Estimated by a model fitted to DFT

NbAs(103) with a PtGe(001) overlayer by ML-r2SCAN+rVV10 => interfacial work of separation 1.7 J/m2
R-3 Pd20Te7(01-12) on R-3m NaYS2(10-14) by ML-r2SCAN+rVV10 (remark: this method failed a lab check: work of separation) => interfacial work of separation 1 J/m2
I4/mmm HfH2(112) on P4/mbm Nb3Si2(110) by ML-r2SCAN+rVV10 => interfacial work of separation 2.9 J/m2
Ir$_{2}$P(110) with a TiTc(110) overlayer by ML-r2SCAN+rVV10 => interfacial work of separation 5 J/m2
PrOCl(001) with a V$_{3}$B$_{4}$(112) overlayer by ML-r2SCAN+rVV10 (remark: this method failed a lab check: work of separation) => interfacial work of separation 0.5 J/m2
K$_{2}$S(111) with a CaF$_{2}$(111) overlayer by ML-r2SCAN+rVV10 => interfacial work of separation 0.2 J/m2
P63/mmc Mg(10-10) on Cmcm TiSi2(010) by ML-r2SCAN+rVV10 => interfacial work of separation 1.9 J/m2
CaH$_{2}$(001) with a ScSi(010) overlayer by ML-r2SCAN+rVV10 (remark: this method failed a lab check: work of separation) => interfacial work of separation 1.2 J/m2